Predictions of a model fitted to DFT for possibly hypothetical materials (not simulated directly):

compound  space group  functional  lowest plasmon frequency [eV]
NbSb4Ge2  P4_2/mnm, tetragonal  ML-r2SCAN  17